Se0.42Sb0.35Te0.23 glass by ML-r2SCAN+rVV10 (remark: a learned potential made the glass) => Young modulus 20 GPa